# Predictions of a model fitted to DFT for possibly hypothetical materials (not calculations)

At the ML-r²SCAN level, ScNi deposited on BP(110) shows an interface energy E$_{int}$ of 0.02 J/m2. At the ML-r²SCAN level, Hf2Pd on SiGe(001) shows an interface energy E$_{int}$ of 0.23 J/m2.